A fitted model's guesses for real and hypothetical materials (not calculations)

## RaGaTaO5 in P2/m
ML-r²SCAN results
stabilisation energy of the hole polaron: 344 meV

## CdTl2Se4 in I-42m
ML-r2SCAN+rVV10 and r2SCAN results
stabilisation energy of the hole polaron: 14.9 meV